compound & space group & functional & elastic constant C$_{13}$ [GPa] \\
\hline
ScMn$_{6}$FeAs$_{2}$ & P1, no. 1 & ML-r2SCAN meta-GGA & 39 \\
LaAuCuGa$_{5}$ & Imm2, no. 44 & ML-r2SCAN meta-GGA & 62 \\
La4GeC2Sb & P-6m2 & ML-r2SCAN meta-GGA & 42 \\
ZrNi$_{5}$Ge & P4/mmm, no. 123 & ML-r2SCAN meta-GGA & 142 \\
C$_{8}$H$_{5}$FeClO$_{2}$S & P2$_{1}$/m, no. 11 & ML-r2SCAN+rVV10 & 8 \\
Mg7Ta4Zn2InNi2 & I4/mmm & ML-r2SCAN meta-GGA & 60 \\
orthorhombic CdCuCa$_2$N$_2$ & Pmmm, No. 47 & ML-r2SCAN meta-GGA & 42 \\
CaTiPt2Zn & I-4m2 & ML-r2SCAN meta-GGA & 103 \\
Sc$_{4}$Pd$_{3}$Al$_{16}$ & P4/mmm, no. 123 & ML-r2SCAN meta-GGA & 63 \\
Ce$_{40}$Mg$_{7}$SnRh$_{32}$ & I$\bar{4}$2d, no. 122 & ML-r2SCAN meta-GGA & 53 \\
Na$_{4}$Sb$_{3}$AsF$_{24}$ & P$\bar{6}$, no. 174 & ML-r2SCAN meta-GGA & 14 \\
AlHfSrY$_2$ & #119 & ML-r2SCAN meta-GGA & 29 \\
LaYB$_{2}$O$_{6}$ & P$\bar{1}$, no. 2 & ML-r2SCAN meta-GGA & 96 \\
HfSn3MoW3O16 & Imm2 & ML-r2SCAN meta-GGA & 48 \\
Cu4Ni3Ir3Au2 & Cmmm & ML-r2SCAN meta-GGA & 169 \\
Ta2Nb2Pt & Fmmm & ML-r2SCAN meta-GGA & 166 \\
Zr$_{2}$NiN$_{2}$ & P6$_{3}$mc, no. 186 & ML-r2SCAN meta-GGA & 142 \\
LuRhO3 & Pnma & ML-r2SCAN meta-GGA & 162 \\
BiTiWO$_{6}$ & P312, no. 149 & ML-r2SCAN meta-GGA & 101 \\
ZrV2B4 & Immm & ML-r2SCAN meta-GGA & 112 \\
V$_{6}$Sb$_{9}$P$_{3}$Rh$_{2}$O$_{48}$ & P$\bar{1}$, no. 2 & ML-r2SCAN+U & 50 \\
Ag$_{2}$ZrAs$_{2}$O$_{6}$ & C2/m, no. 12 & ML-r2SCAN meta-GGA & 29 \\
La$_{2}$Ga$_{3}$AgGe$_{4}$ & P$\bar{4}$m2, no. 115 & ML-r2SCAN meta-GGA & 56 \\
Nb$_{4}$VO$_{5}$ & P4mm, no. 99 & ML-r2SCAN+U & 130 \\